Rough figures, taken from calculations and perturbed at random

Compound & Symmetry & System & Method & Remark & Result \\
\hline
hafnon, HfSiO4 & - & Y in place of one Hf atom beside Ti substituting for Hf & approximate HSE06 & - & ε(0/-1) − E_V 0.01 eV \\
A-type La2O3 & - & single O vacancy next to a single H interstitial & approximate HSE06 & the atom fills the vacancy & energy of the +1/-2 transition above the valence band top 4.93 eV \\
wurtzite AlN & P63mc & first-neighbour pair formed by substitutional Ga on the Al site and a vacant Al site & approximate HSE06 & Ga_Al–v_Al can rearrange into a lower defect & -1/-2 charge-state transition energy above the VBM 2.58 eV \\
β-Ga2O3 & - & substitutional Al on the Ga sublattice next to Be substituting for Ga & approximate HSE06 & - & +1/0 ionization level above the VBM 0.1 eV \\
4H-SiC & - & single Be atom replacing Si and the N-on-C substitution on neighbouring sites & approximate HSE06 & - & energy of the 0/-1 transition above the valence band top 1.01 eV \\
α-Al2O3 & - & nitrogen replacing an oxygen atom & approximate HSE06 & - & ε(+1/0) referenced to the valence band edge 1.43 eV \\
cuprite Cu2O & - & nearest-neighbour pair of the V_O defect and a single O vacancy & approximate HSE06 & - & thermodynamic charge transition level (0/-1) from the valence band 1.89 eV \\
bixbyite In2O3 & Ia-3 & N_O-Zn_In pair & approximate HSE06 & - & +2/+1 level relative to the VBM 2.4 eV \\
alpha-quartz SiO2 & P3221 & one N atom in place of a host O atom immediately neighbouring the C-on-Si substitution & approximate HSE06 & the host may rearrange around C_Si–N_O(+1) & position of the +1/0 level above the VBM 2.5 eV \\
Hf0.5Zr0.5O2 in hafnia's polar orthorhombic form, with Hf and Zr in alternate (001) planes & - & substitutional La on the Zr sublattice & approximate HSE06 & the host may rearrange around La_Zr(+1); the host may rearrange around La_Zr(+2) & thermodynamic charge transition level (+2/+1) from the valence band 0.56 eV \\
wurtzite BeO & - & B-on-Be substitution in the first coordination shell of the B_Be substitutional defect & approximate HSE06 & the host may rearrange around B_Be–B_Be(-4); B_Be–B_Be(-4) may not be converged; B_Be–B_Be(-6) has rearranged away from the named sites; some electrons of B_Be–B_Be(-6) may be the host's own; B_Be–B_Be(-6) may not be converged & (-4/-6) level measured from the valence band maximum 9.16 eV \\
C & Fd-3m & As occupying one C site adjacent to the Sn-on-C substitution & approximate HSE06 & As_C–Sn_C(0) may not be converged; As_C–Sn_C(-1) may not be converged; at or just beyond a band edge in HSE06 & (0/-1) level measured from the valence band maximum 5.08 eV \\